monoclinic AlCaGaPt2 (Cm) by ML-DFT (r2SCAN) => plasmonic quality −ε1/ε2 at 633 nm 0.84
triclinic Er3Ga2In2 (P-1) by ML-DFT (r2SCAN) => plasmonic quality −ε1/ε2 at 633 nm 0.04
tetragonal Ca2CuZn (P4/mmm) by ML-DFT (r2SCAN) => plasmonic quality −ε1/ε2 at 633 nm 1.02
orthorhombic IrO4Sn (Cmmm) by ML-DFT (r2SCAN) => plasmonic quality −ε1/ε2 at 633 nm 0.01
rhombohedral Co4Ga3Sc3Y6 (R-3m) by ML-DFT (r2SCAN) => plasmonic quality −ε1/ε2 at 633 nm 0.02
monoclinic Ge2In3Zn7 (Cm) by ML-DFT (r2SCAN) => plasmonic quality −ε1/ε2 at 633 nm 0.74
tetragonal C8Co3Fe4La3SrTc (I-4m2) by ML-DFT (r2SCAN) => plasmonic quality −ε1/ε2 at 633 nm 0.02
Y3Cu8In (R3m) by ML-DFT (r2SCAN) => plasmonic quality −ε1/ε2 at 633 nm 0.26